Surrogate-model predictions

Calculations on Pm-3m BaNbO3(100) on Pm-3m Ti3AlN(100) with estimated r2SCAN+rVV10 yield a work of separation per unit area of 3.77 J m⁻². Calculations on BaSnO₃(100) [Pm3̄m] on a GaGeTe(0001) [R3̄m] substrate with estimated r2SCAN+rVV10 yield a work of separation per unit area of 0.41 J m⁻². Calculations on Ca₃VN₃(100) [Cmcm] on a HfO₂(100) [Pca2₁] substrate with estimated r2SCAN+rVV10 yield a work of separation per unit area of 1.4 J m⁻². Calculations on AlF₃(101̄4) [R3̄c] on a ScAlO₃(100) [Pnma] substrate with estimated r2SCAN+rVV10 yield a work of separation per unit area of 2.67 J m⁻². With estimated r2SCAN+rVV10, we obtain for NiSb(101̄1) [P6₃/mmc] on a FeS₂(100) [Pa3̄] substrate (remark: this method failed a lab check: work of separation) a work of separation per unit area of 1.54 J m⁻². Calculations on CoSn₂(100) [I4/mcm] on a DyH₂(111) [Fm3̄m] substrate with estimated r2SCAN+rVV10 yield a work of separation per unit area of 1.41 J m⁻². With estimated r2SCAN+rVV10, we obtain for PaIr₃(110) [Pm3̄m] on a PbTiO₃(100) [P4mm] substrate (remark: this method failed a lab check: work of separation) a work of separation per unit area of 2.24 J m⁻². Calculations on TiAlN₂(001) [P4/mmm] [rock salt (100)] on a LaSeF(101̄0) [P6₃/mmc] substrate with estimated r2SCAN+rVV10 (remark: this method failed a lab check: work of separation) yield a work of separation per unit area of 0.98 J m⁻². With estimated r2SCAN+rVV10, we obtain for ThTe(111) [Pm3̄m] on a ZrNi₃(0001) [P6₃/mmc] substrate a work of separation per unit area of 3.52 J m⁻². Calculations on RbNdSe₂(101̄4) [R3̄m] on a BeO(112̄0) [P6₃mc] substrate with estimated r2SCAN+rVV10 yield a work of separation per unit area of 0.47 J m⁻². With estimated r2SCAN+rVV10, we obtain for Sm(0001) [P6₃/mmc] on a PdCu₃(100) [Pm3̄m] substrate a work of separation per unit area of 3.3 J m⁻². Calculations on Fm-3m ThN(100) on R-3m TlSbTe2(11-20) with estimated r2SCAN+rVV10 (remark: this method failed a lab check: work of separation) yield a work of separation per unit area of 1.38 J m⁻². With estimated r2SCAN+rVV10, we obtain for I4/mmm Dy2O2Te(101) on R-3m YOF(0001) a work of separation per unit area of 0.65 J m⁻². Calculations on R-3 MgTiO3(0001) on Pnma MgB4(100) with estimated r2SCAN+rVV10 yield a work of separation per unit area of 1.41 J m⁻². Calculations on PaAs(100) [Fm3̄m] on a Ti₂AlN(0001) [P6₃/mmc] substrate with estimated r2SCAN+rVV10 yield a work of separation per unit area of 3.19 J m⁻². Calculations on NbGe₂(101̄0) [P6₂22] on a Cu₁₅Si₄(110) [I4̄3d] substrate with estimated r2SCAN+rVV10 yield a work of separation per unit area of 3.11 J m⁻². Calculations on Rh(110) [Fm3̄m] on a BaMoO₃(111) [Pm3̄m] substrate with estimated r2SCAN+rVV10 yield a work of separation per unit area of 3.7 J m⁻². With estimated r2SCAN+rVV10, we obtain for ThN(100) [Fm3̄m] on a CuSe₂(010) [Pnnm] substrate a work of separation per unit area of 2.46 J m⁻². With estimated r2SCAN+rVV10, we obtain for the PbO(001) (litharge structure)–CuAu(101) interface (remark: this method failed a lab check: a work of adhesion's change between two substrates) an interface separation energy of 0.77 J m⁻². Calculations on CaO(100) [Fm3̄m] on a Rh₂S₃(100) [Pbcn] substrate with estimated r2SCAN+rVV10 yield a work of separation per unit area of 0.67 J m⁻². With estimated r2SCAN+rVV10, we obtain for FeNi₃(111) [Pm3̄m] on a TiSe₂(0001) [P3̄m1] substrate a work of separation per unit area of 1.45 J m⁻². Calculations on Re(0001) [P6₃/mmc] on an InP(111)A [F4̄3m] substrate with estimated r2SCAN+rVV10 (remark: this method failed a lab check: work of separation) yield a work of separation per unit area of 3.26 J m⁻². With estimated r2SCAN+rVV10, we obtain for Fm-3m Ag(100) on Immm Na2PtO2(010) (remark: this method failed a lab check: work of separation) a work of separation per unit area of 1.12 J m⁻². With estimated r2SCAN+rVV10, we obtain for LuRh₂(110) [Fd3̄m] on a TiSi(110) [Pnma] substrate a work of separation per unit area of 4.55 J m⁻². With estimated r2SCAN+rVV10, we obtain for Fd-3m YPt2(111) on Fm-3m KH(100) (remark: this method failed a lab check: work of separation) a work of separation per unit area of 1.03 J m⁻². Calculations on Sr₄As₂O(101) [I4/mmm] on a GaF₃(0001) [R3̄c] substrate with estimated r2SCAN+rVV10 yield a work of separation per unit area of 2.33 J m⁻². Calculations on HfB₂(101̄1) [P6/mmm] on a TiTe₂(0001) [P3̄m1] substrate with estimated r2SCAN+rVV10 yield a work of separation per unit area of 0.88 J m⁻². Calculations on NaBr(110) [Fm3̄m] on a BN(110) [F4̄3m] substrate with estimated r2SCAN+rVV10 yield a work of separation per unit area of 0.26 J m⁻². With estimated r2SCAN+rVV10, we obtain for Pm-3m FeCo(110) on Pm-3m ZrIr3(111) a work of separation per unit area of 4.52 J m⁻². With estimated r2SCAN+rVV10, we obtain for Fe₄N(111) [Pm3̄m] on a TbHg(111) [Pm3̄m] substrate a work of separation per unit area of 3.5 J m⁻². With estimated r2SCAN+rVV10, we obtain for MgAu(100) [Pm3̄m] on a CdGeAs₂(110) [I4̄2d] substrate (remark: this method failed a lab check: work of separation) a work of separation per unit area of 1.49 J m⁻². Calculations on Sc₃InN(110) [Pm3̄m] on a CdTe(110) [F4̄3m] substrate with estimated r2SCAN+rVV10 (remark: this method failed a lab check: work of separation) yield a work of separation per unit area of 1.83 J m⁻².